Ba3Nb2O7 (space group Cmmm), neutral Vac_Ba center, Ba-rich regime by ML-r2SCAN+U -> formation energy 2.35 eV
Na2TiO3 (space group C2/c), (001) face, from the bulk band edges by ML-HSE06 -> ionization energy 5.99 eV
amorphous Ta50Nb40Bi10 oxide by ML-r2SCAN (remark: a learned potential made the glass) -> static dielectric constant 21.6
Au3MoSe4 (space group P-43m) by ML-r2SCAN+rVV10 -> formation energy -0.10 eV/atom
ZnMnO3 (space group Pnma) by ML-r2SCAN+U (remark: without LO-TO splitting) -> highest zone-center phonon frequency 724 cm-1
amorphous S0.77Ge0.18Si0.05 by ML-r2SCAN+D3 (remark: a learned potential made the glass) -> estimated gap without tail states 2.49 eV
MgInCrO4 (space group Imma), neutral Vac_O center, O-rich regime by ML-r2SCAN -> formation energy 4.97 eV
CaCN2 (space group P4122) by ML-HSE06 -> electronic permittivity 3.18
monolayer α-In2Se3 (octahedral In down) on CoSi2(111) by ML-r2SCAN+rVV10 with HSE06 band edges (remark: this method failed a lab check) -> electron barrier -0.38 eV
Na2Sn2Se3 (space group P21/c), Sc on Na's site, in the growth that favours it most by ML-r2SCAN with HSE06 band edges (remark: further charges may be stable) -> formation energy with Fermi level in mid gap 1.31 eV
ZnSO3(H2O) in bilayer form by ML-r2SCAN+rVV10 (remark: this method failed a lab check) -> work of separation 0.365 J/m²
YAu on BAs(001) by ML-r2SCAN -> interface energy -0.25 J/m²
MgIn2SnN4 (space group I-42m) by ML-r2SCAN -> static dielectric constant 11.5
Mn2CrGa (space group Fm-3m) by ML-r2SCAN, quasi-harmonic to first order -> mean linear thermal expansion at 300 K by r2SCAN 16.6 10⁻⁶/K
Ba5Nb4O15(0001)/lithium oxide (111) heterointerface by ML-r2SCAN+rVV10 with HSE06 band edges -> valence offset (film less substrate) -1.39 eV
amorphous zirconium silicon oxynitride (Zr0.51Si0.49O1.854N0.098) by ML-r2SCAN+rVV10 (remark: a learned potential made the glass) -> Young's modulus 99 GPa